Approximate values from a learned model for real and hypothetical materials (not first-principles results):

Crystal & Symmetry & Functional & Remark & Result \\
\hline
amorphous Sb21Ge13Ga17S49 & - & ML-DFT-HSE06 & a learned potential made the glass & estimated band gap excluding tail states 2.0 eV \\
(221) CoB surface & Pm-3m & ML-DFT-r2SCAN & - & surface energy 2.4 J/m2 \\
InAlAs$_{2}$(001)–MoNi$_{4}$ interface & - & ML-r²SCAN with HSE06 band edges & this method failed a lab check & Φ$_{Bn}$ 0.6 eV \\
(101) SrMg(TeO$_{3}$)$_{2}$ surface & Pnma & ML-DFT-r2SCAN & - & IP 5.6 eV \\
film of tetragonal TiSb$_{2}$(110) on rhombohedral CaGa$_{2}$As$_{2}$(10-14) & - & ML-r²SCAN+rVV10 & this method failed a lab check & interface separation energy 1.1 J/m2 \\
NaTiS4 & C2/c & ML-r²SCAN+rVV10 & - & effective mass of electrons 1.5 m_0 \\
(001) K$_{2}$MgBr$_{4}$ surface & I4/mmm & ML-r²SCAN+rVV10 & - & surface energy 0.2 J/m2 \\
TiV$_{2}$B$_{4}$ & Immm & ML-DFT-r2SCAN & - & estimated E$_{gap}$ 0.0 eV \\